compound	symmetry	theory	ε(0)
calcium scandium nitride (Ca3Sc2N4)	R3, rhombohedral	ML-r2SCAN	15.9
MgMoO4 (magnesium molybdate)	P2/c, monoclinic	ML-HSE06	14.6
CsLi3Cl4	Cmcm	ML-r²SCAN and r²SCAN+rVV10	6.31
AsNSr3	Pnma, orthorhombic	ML-r2SCAN	25.9
NaO6P2Ru	P21/c, monoclinic	ML-r²SCAN and HSE06	6.17
NiFe3V2(PO4)6	P1	ML-r²SCAN+U and HSE06	10.7
Ba7Be5N18TiZr7	P4/nmm, tetragonal	ML-r2SCAN	26.8
BaCr2Cu2O22SrY8	P21/c, monoclinic	ML-PBE0	20.0
copper nickel oxide (CuNi9O10)	P-1, triclinic	ML-r²SCAN+U and HSE06	12.7
Bi2MoO6	P21/c	ML-r2SCAN	46.0
H25CS15XeN7	R3m, rhombohedral	ML-r2SCAN	5.65
AsCs3Te3	P21/c, monoclinic	ML-r²SCAN and r²SCAN+rVV10	8.5
DyAl3Cl12	P3112	ML-r²SCAN+rVV10	4.23
LiCu5Ta2Te8	P-4m2	ML-r²SCANh	7.3
rubidium cadmium tin oxide (Rb2CdSnO4)	I-4, tetragonal	ML-r²SCAN, with HSE06's ε∞	8.7
As2Te3 (arsenic telluride)	I-4m2, tetragonal	ML-r²SCAN and r²SCAN+rVV10	111
CoCr2SSe3	P-1, triclinic	ML-r²SCAN and r²SCAN+rVV10	18.9
BaZrGeSe5	Cc	ML-r2SCAN	17.7
palladium platinum sulfide (Pd2PtS6)	C2/m, monoclinic	ML-r²SCAN+rVV10 and HSE06	14.6
Hg3Rb2S2Se2	Pbcn, orthorhombic	ML-r²SCANh	12.8
lanthanum copper iron oxide (La2CuFeO6)	P21/c, monoclinic	ML-r²SCAN+U and HSE06	29.2
Ag2O10Te2U	C2/m, monoclinic	ML-r2SCAN	11.7
copper scandium oxide (CuSc3O6)	C2/m, monoclinic	ML-r2SCAN	21.2
GeMnO6Sr2	Fm-3m, cubic	ML-r²SCAN+U and HSE06	27.2